Approximate values from a learned model

Formula; Symmetry; Case; Theory; Remark; Charge-state transition level (+/0) referenced to the VBM [eV]
BaBi2B4O10; P21/c; V on Bi's site; ML-HSE; further charges may be stable; 1.8
MgGa2C2; P-3m1; Ga_{i} defect; ML-HSE; further charges may be stable; 1.8
Ca2AgBiS4; Fmm2; Sr_{Ag} defect; ML-HSE; further charges may be stable; 1.3
La3HgAlS7; P63; S vacancy; ML-DD-RSH-CAM; further charges may be stable; 1.9
YGe3N5; P21; Ge_{i} defect; ML-r2SCAN with HSE06 band edges; further charges may be stable; 2.8
Y3ScO6; Cmc21; Cl_{O} defect; ML-r2SCAN with HSE06 band edges; further charges may be stable; 4.6
BaPt2S3; P41212; Cr_{Pt} defect; ML-HSE; further charges may be stable; 0.3
CaGaO(BO3); Ccc2; Ge on B's site; ML-r2SCAN with HSE06 band edges; further charges may be stable; 4.0